ML estimates for possibly hypothetical materials:

* FrCu2VTe4 in Ama2, (010) surface: ML-r²SCAN valence band maximum below the vacuum level 3.90 eV